Machine-learning estimates, not calculations

1. film of AlInP2(100) [zincblende (110)] on indium monosulfide (100): ML-predicted r2SCAN+rVV10 W_sep 1.05 J m-2
2. Ccce AuSn4(010) on P6/mmm HfB2(10-11): ML-predicted r2SCAN+rVV10 W_sep 1.94 J m-2
3. film of TbHg(100) on strontium molybdate (001): ML-predicted r2SCAN+rVV10 (remark: this method failed a lab check: work of separation) W_sep 1.77 J m-2
4. film of ZrRh3(100) on indium fluoride (10-14): ML-predicted r2SCAN+rVV10 (remark: this method failed a lab check: work of separation) W_sep 2.6 J m-2
5. Fm-3m Ir(100) on I4mm BaSrTi2O6(110) [perovskite (100)]: ML-predicted r2SCAN+rVV10 (remark: this method failed a lab check: work of separation) W_sep 3.04 J m-2
6. film of nickel diantimonide (101) on Pt3Si(110): ML-predicted r2SCAN+rVV10 W_sep 2.04 J m-2
7. film of gallium antimonide (110) on strontium metaniobate (010): ML-predicted r2SCAN+rVV10 W_sep 0.49 J m-2
8. film of dimolybdenum boride (001) on Sr3SnO(100): ML-predicted r2SCAN+rVV10 W_sep 2.13 J m-2
9. film of Nb3Au(110) on BiAlO3(11-20): ML-predicted r2SCAN+rVV10 (remark: this method failed a lab check: work of separation) W_sep 4.17 J m-2
10. film of Ti5Te4(100) on AgScSe2(10-10): ML-predicted r2SCAN+rVV10 (remark: this method failed a lab check: work of separation) W_sep 0.84 J m-2
11. film of lead(111) on TiW(100) [bcc (100)]: ML-predicted r2SCAN+rVV10 W_sep 2.49 J m-2
12. film of Pd16S7(110) on PrMg2(110): ML-predicted r2SCAN+rVV10 W_sep 3.36 J m-2
13. film of PtAl(111) on InGaO3(0001): ML-predicted r2SCAN+rVV10 (remark: this method failed a lab check: work of separation) W_sep 2.46 J m-2
14. film of ZrPtGe(101) on trititanium aluminide (0001): ML-predicted r2SCAN+rVV10 W_sep 3.94 J m-2
15. film of yttrium monosilicide (010) on monoclinic hafnium oxide (10-1): ML-predicted r2SCAN+rVV10 (remark: this method failed a lab check: work of separation) W_sep 1.32 J m-2
16. film of LaZn(110) on Si3Ge(110) [diamond structure (100)]: ML-predicted r2SCAN+rVV10 (remark: this method failed a lab check: work of separation) W_sep 2.58 J m-2